Surrogate-model predictions

- TiO2(101) [I41/amd] deposited on DyCl3(001): surrogate r2SCAN+rVV10 work per unit area to separate the interface into two free surfaces 0.28 J/m2
- Ti3SiC2(0001) deposited on CuInS2(101): surrogate r2SCAN+rVV10 (remark: this method failed a lab check: work of separation) work per unit area to separate the interface into two free surfaces 3.56 J/m2
- WC(10-10) deposited on Ti2C(110): surrogate r2SCAN+rVV10 work per unit area to separate the interface into two free surfaces 4.2 J/m2
- Nb3B2(100) deposited on BAs(110): surrogate r2SCAN+rVV10 (remark: this method failed a lab check: work of separation) work per unit area to separate the interface into two free surfaces 2.92 J/m2
- P4/mmm NbIr(100) on P63/mmc Dy(10-11): surrogate r2SCAN+rVV10 work per unit area to separate the interface into two free surfaces 3.99 J/m2
- Hf5Si3(10-11) deposited on Ag(110): surrogate r2SCAN+rVV10 work per unit area to separate the interface into two free surfaces 2.74 J/m2
- LiGa(100) deposited on Zr9S2(001): surrogate r2SCAN+rVV10 work per unit area to separate the interface into two free surfaces 2.58 J/m2
- Cc Cu2SiSe3(010) on P21/m In6S7(101): surrogate r2SCAN+rVV10 work per unit area to separate the interface into two free surfaces 0.44 J/m2
- NaBr(110) deposited on ZnAl2S4(110): surrogate r2SCAN+rVV10 work per unit area to separate the interface into two free surfaces 0.33 J/m2
- TiAl(101) deposited on Ti2GaN(0001): surrogate r2SCAN+rVV10 work per unit area to separate the interface into two free surfaces 4.2 J/m2
- YB4(110) deposited on NbO(100): surrogate r2SCAN+rVV10 work per unit area to separate the interface into two free surfaces 3.73 J/m2
- CrB(010) deposited on Nb3Pt(110): surrogate r2SCAN+rVV10 work per unit area to separate the interface into two free surfaces 5.43 J/m2